Within ML-r²SCAN, the neutral V<sub>Sc</sub> defect in ScCo<sub>6</sub>Al<sub>6</sub> [No. 38] (Sc-rich) is found to have a formation energy of 3.2 eV.
Within ML-HSE06, the Ag<sub>S</sub> defect in Ag<sub>3</sub>PS<sub>4</sub> [No. 218] (remark: further charges may be stable) is found to have an acceptor ionization energy (0/-) of 1.5 eV.
Eu<sub>2</sub>OsH<sub>5</sub> (100) [No. 107] was studied in ML-r²SCAN, where its surface energy γ equals 0.8 J/m2.
The N<sub>Se</sub> defect in As<sub>2</sub>Se<sub>3</sub> [No. 14] (growth conditions most conducive to defect formation) was studied in ML-r2SCAN+rVV10 with HSE06 band edges (remark: further charges may be stable), where its formation energy with the Fermi level at midgap equals 2.4 eV.
N<sub>20</sub>H<sub>5</sub>F<sub>5</sub> [No. 2] was studied in ML-r2SCAN+rVV10, where its hole effective mass equals 7 mₑ.
Within ML-r2SCAN+rVV10, Na4PbBi3 [Pmma] is found to have a K<sub>0</sub> of 28 GPa.
Within an ML model of a dielectric-dependent hybrid with spin–orbit coupling, a SrTiO<sub>3</sub>/Ba<sub>0.5</sub>Pb<sub>0.5</sub>HfO<sub>3</sub> heterostructure, (001) orientation, at the in-plane lattice constant of NaNbO<sub>3</sub> (remark: this method failed a lab check) is found to have a valence band offset ΔE<sub>v</sub> (positive if lower in Ba<sub>0.5</sub>Pb<sub>0.5</sub>HfO<sub>3</sub>) of -0.4 eV.
Within ML-r2SCAN+rVV10, PdCu<sub>2</sub>Be<sub>6</sub> [No. 166] is found to have a predicted VBM–CBM gap of 0.0 eV.
Within ML-r2SCAN with hybrid band edges, amorphous Ge<sub>0.8</sub>Zr<sub>0.2</sub>O<sub>2</sub> on monolayer MoSe<sub>2</sub> (remark: a learned potential made the glass; this method failed a lab check) is found to have a conduction band discontinuity (barrier for electrons) of 0.6 eV.
Within ML-r²SCAN, Mg<sub>4</sub>Sc<sub>8</sub>Ti<sub>2</sub>PdPt<sub>3</sub> [No. 123] is found to have a formation energy per atom of -0.6 eV per atom.
Within ML-r²SCAN, Sr<sub>10</sub>Mg<sub>2</sub>Ti<sub>3</sub>Ga<sub>23</sub>Ru<sub>12</sub> [No. 129] is found to have a formation energy per atom of -0.5 eV per atom.
Within ML-r2SCAN with HSE06 band edges, the Lu<sub>5</sub>Si<sub>3</sub>–F-terminated diamond(001) interface (remark: this method failed a lab check) is found to have a barrier height Φ<sub>Bn</sub> of 0.4 eV.
Within ML-HSE06, TeSb<sub>4</sub>SiO<sub>7</sub>(BO<sub>3</sub>)<sub>2</sub> [No. 1] is found to have a high-frequency dielectric constant of 3.7.
a Si<sub>0.21875</sub>Ge<sub>0.78125</sub>/Si<sub>0.1875</sub>Ge<sub>0.71875</sub>Sn<sub>0.09375</sub> heterostructure, (001) orientation, at the in-plane lattice constant of Si<sub>0.25</sub>Ge<sub>0.75</sub> was studied in ML-HSE06 with spin–orbit coupling (remark: this method failed a lab check), where its conduction band offset ΔE<sub>c</sub> (positive if lower in Si<sub>0.21875</sub>Ge<sub>0.78125</sub>) equals 0.0 eV.
In0.25Ga0.75As0.125Sb0.875/CdSe on Al0.25Ga0.75Sb(110) was studied in ML-HSE06 with spin–orbit coupling (remark: this method failed a lab check), where its valence band offset ΔE<sub>v</sub> (positive if lower in CdSe) equals 1.5 eV.
crystalline ZrV on amorphous ZrO2 with 7 O/nm² between them was studied in ML-r²SCAN (remark: a learned potential made the glass; this method failed a lab check), where its effective gate work function φ<sub>m</sub>,eff equals 3.5 eV.
Mo<sub>5</sub>As<sub>4</sub> [No. 87] was studied in ML-r²SCAN (remark: without LO-TO splitting), where its highest optical phonon frequency at Γ equals 313 cm⁻¹.
amorphous Ga0.5Si0.5O1.27N0.32 on GaN was studied in ML-r2SCAN with hybrid band edges (remark: a learned potential made the glass; this method failed a lab check), where its conduction band discontinuity (barrier for electrons) equals 1.8 eV.
a film of orthorhombic PtGe<sub>2</sub>(101) on cubic GaN(100) was studied in ML-r2SCAN+rVV10 with HSE06 band edges (remark: this method failed a lab check), where its barrier height Φ<sub>Bn</sub> equals 1.1 eV.
AuPdSb [No. 187] was studied in ML-r²SCAN, where its room-temperature resistivity equals 19 micro-ohm cm.
BeScGaTiO6 [Pna21] was studied in ML-r²SCAN, where its elastic shear modulus equals 89 GPa.
V<sub>Sr</sub> migration in SrSnGe [No. 139] (path: the easiest) was studied in ML-HSE06 on a learned potential's paths, where its migration barrier E<sub>m</sub> equals 0.9 eV.
amorphous Si37Mg28Ca26B9 oxynitride with 23% N was studied in ML-r2SCAN+rVV10 (remark: a learned potential made the glass), where its density ρ equals 2.8 g/cm³.
PtTi<sub>2</sub>O<sub>6</sub> [No. 60] was studied in ML-r²SCAN, where its K<sub>0</sub> equals 224 GPa.